None of the values below was calculated or measured; each is a machine-learned estimate of what the named method would yield. Some random noise has been added.

In the case of a defect pair of a B interstitial defect and P substituting for Si in zinc blende SiGe (F-43m, ordered mixed crystal), the binding energy (isolated defects minus complex) for neutral defects from ML-estimated HSE is 1.4 eV.
Density functional theory with ML-estimated r²SCAN puts the interfacial work of separation (both surfaces relaxed, impurity retained by the one that binds it more strongly) for TiN(001) on fluorite-type ThO₂(111) with 6.3 atoms/nm² of B where the two meet (remark: not checked against measurements) at 0.7 J m-2.
The predicted relaxed adhesion energy (work per area to split the interface, minimized over which surface keeps the impurity) for Sb(0001) on fluorite-type CoSi₂(111) with Al at 4.6 atoms per nm² where the two meet (remark: this method has passed no lab check, and failed one on pairs that react), using ML-estimated r2SCAN+rVV10, is 1.26 J m-2.
For the binding energy (positive if they attract) (between neutral defects) for a defect pair of Zr on the Hf site and C in an interstitial position (Zr_Hf–C_i) in o-HfO2 (Pca21), the ML-estimated HSE value is 0.4 eV.
For a pair made of niobium on a lattice site and oxygen in an interstitial position (Nb_Ge–O_i) in diamond-cubic Ge, the ML-estimated HSE association energy (neutral defects, > 0 is attractive) is 1.55 eV.
The ML-estimated r²SCAN data give the energy of segregation (dopant at the optimal interface site minus dopant in the semiconductor) for a single Cu interstitial where a-Y₀.₈Sr₀.₂O₁.₄ meets Si(001) (remark: an idealized interface; a learned potential made the glass) as -0.4 eV.
The short answer is that the ML-estimated HSE sequential binding energy (energy with which the preformed neutral cluster holds one further neutral interstitial) for an interstitial Co atom held at a complex of one vacancy and two P on adjoining lattice sites in diamond cubic Si (Fd-3m) is about 3.8 eV.
For a system consisting of the zirconium-tungsten pair (Zr_{Ge}–W_{Ge}) in α-germanium, the ML-estimated HSE binding energy (positive if they attract) (between neutral defects) is 1.48 eV.
ML-estimated r2SCAN+rVV10 | Mo(110) in contact with ZrO₂(001) (tetragonal zirconia type) across an interface containing F impurities at 6.6e14 cm⁻² (remark: this method failed a lab check: a work of adhesion's change between two substrates) | relaxed adhesion energy (work per area to split the interface, minimized over which surface keeps the impurity) | 2.2 J m-2
The relaxed separation work that ML-estimated r2SCAN+rVV10 assigns to the Re(0001)-on-Ta-terminated CuAl2-type Ta₂B(001) interface carrying Cl at a coverage of 0.80 ML (remark: this method has passed no lab check, and failed one on pairs that react) is 0.8 J m-2.
Using ML-estimated r²SCAN, we find that the impurity-modified work of separation for Cu(111) on MnP-type NiGe(111) with O at 3.7 atoms per nm² between them (remark: not checked against measurements) is about 1.7 J m-2.
Using ML-estimated r2SCAN+rVV10, we find that the impurity-modified work of separation for Al₃Sc(111) deposited over Zr at 0.38 monolayer coverage on Ti-terminated aluminium diboride-type TiB₂(0001) (remark: this method has passed no lab check, and failed one on pairs that react) is 3.5 J m-2.
Evaluating the complex binding energy (neutral defects, > 0 is attractive) for a pair made of an arsenic substitutional on boron and an interstitial molybdenum atom in h-BN with ML-estimated HSE gives 2.27 eV.
For a Zr dopant on a Zn site complexed with a N interstitial defect in cubic ZnTe, the ML-estimated HSE pairing energy (neutral defects, energy released on pairing) is about 4.1 eV.
